Estimates, from a fitted model

For each compound: ML-estimated lattice part of the thermal conductivity [W m⁻¹ K⁻¹]; ML-estimated highest zone-centre phonon frequency [meV]; ML-estimated characteristic Debye temperature [K]; ML-estimated heat of formation [eV/atom]
Ag3In2Al5Te12 is 1.37, 43.0, 180, -0.47
AgScSe2 is 0.84, 30.5, 220, -1.24
MgAsRu is 4.26, 41.9, 340, -0.49
Au0.0092Na0.0008Bi2S3 is 1.00, 36.8, 190, -0.30
SnAgEu is 1.71, 19.2, 210, -0.59
HfCs2P2 is 1.20, 46.6, 150, -0.85
CoGe3 is 3.29, 36.2, 390, -0.11
LiPCuO is 3.81, 90.9, 390, -1.20
CrNaAs6Se2S9 is 1.27, 50.6, 220, -0.37
LuFe1.1Ni0.9Si2 is 8.2, 53.3, 390, -0.69
SrAg2SnS4 is 0.53, 43.6, 200, -0.86
CuHoP2 is 5.2, 40.7, 320, -0.96
LuSb2Te is 2.17, 19.5, 210, -0.82
Ga7CaSb8 is 4.78, 30.8, 250, -0.30
La0.23Nd0.77Pd3S4 is 3.18, 45.0, 280, -1.03
CsNiSb is 1.51, 33.0, 150, -0.37
Ta0.81Ni0.4Co0.6Sb is 2.66, 35.8, 290, -0.31
Zn2Ca2Sb3 is 1.47, 26.2, 240, -0.68
NeHo2Rh2 is 3.61, 38.7, 220, -0.90
AgMg2AlSe4 is 1.81, 45.2, 230, -1.10
Ru6Ge2.5P0.5 is 3.34, 46.7, 340, -0.17
Zn0.19InAg0.81Se2 is 0.67, 28.3, 180, -0.50
rhombohedral CrPTe3 (R-3) is 1.78, 48.9, 200, -0.20
monoclinic Cr2NbAs12 (C2/c) is 4.30, 38.9, 360, -0.20
Sr0.9Eu0.1Mn2As2 is 3.71, 29.6, 270, -0.80
SiTe3As is 0.97, 60.8, 190, -0.11
FeGe0.3Sb2Te0.7 is 1.63, 30.3, 270, -0.15
Cr0.29Fe0.71As2 is 6.4, 42.5, 430, -0.25
MnTiTe3 is 1.68, 31.4, 190, -0.69
Nd0.9Dy0.1Ni0.72Bi2.14 is 1.19, 22.8, 180, -0.64
CrAl2Si3 is 6.8, 58.3, 620, -0.20
Bi0.86Sb1.14S3 is 0.96, 39.9, 200, -0.30